Machine-learning estimates, not calculations

Q: What does ML-estimated HSE06 give for Ta on Ga's site next to a vacancy of In in InGaZnO4 [P2/m] (an ordered alloy) (remark: shallow levels aren't counted)?
A: The (2+/0) level's depth below the conduction band minimum is 2.3 eV.

Q: What does ML-estimated HSE06 give for Mg(Be)–Cu(i) in wurtzite BeO (remark: shallow levels aren't counted)?
A: The (2+/+) level's depth below the conduction band minimum is 6.76 eV.

Q: What does surrogate HSE06 give for C(Hf)–Na(i) in monoclinic HfO2 [No. 14] (remark: shallow levels aren't counted)?
A: The (3−/5−) level's depth below the conduction band minimum is 0.19 eV.

Q: What does ML-estimated HSE06 give for Hf(Zn)–P(Zn) in ZnSe (remark: shallow levels aren't counted)?
A: The (3+/+) level's depth below the conduction band minimum is 1.44 eV.

Task: estimate the ML-HSE06 result for N on Se's site next to interstitial F in 2H-WSe2 [P63/mmc] (remark: shallow levels aren't counted).
Answer: (−/2−) level's depth below the conduction band minimum 0.72 eV

Q: What does surrogate HSE06 give for In on Si's site next to interstitial Ni in Si2N2O [Cmc21] (remark: shallow levels aren't counted)?
A: The (−/3−) level's depth below the conduction band minimum is 0.13 eV.

Q: What does ML-estimated HSE06 give for Be(C)–Cl(C) in 4H-SiC (remark: shallow levels aren't counted)?
A: The (0/−) level's depth below the conduction band minimum is 0.38 eV.

Q: What does ML-estimated HSE06 give for Al(La)–Zn(La) in hexagonal La2O3 (remark: shallow levels aren't counted)?
A: The (0/−) level's depth below the conduction band minimum is 4.38 eV.

Task: estimate the ML-HSE06 result for Co(i)–K(i) in cubic C [No. 227] (remark: shallow levels aren't counted).
Answer: (0/−) level's depth below the conduction band minimum 0.05 eV

Task: estimate the ML-predicted HSE06 result for P(Al)–Cr(i) in corundum (Al2O3) (remark: shallow levels aren't counted).
Answer: (−/2−) level's depth below the conduction band minimum 2.02 eV